A fitted model's guesses for materials that may not exist (not first-principles results)

Cu3In2GaSe6 (space group C2, #5), Sc(Ga), under the most favorable growth conditions for the defect
functional: ML-r2SCAN with HSE06 band edges
remark: further charges may be stable
E_form (EF at midgap): 0.55 eV